Machine-learning estimates (not simulated directly).

ML-r2SCAN gives C3 Rh4 Zn1 [P4/mmm, tetragonal] a ΔHf of 0.09 eV/atom.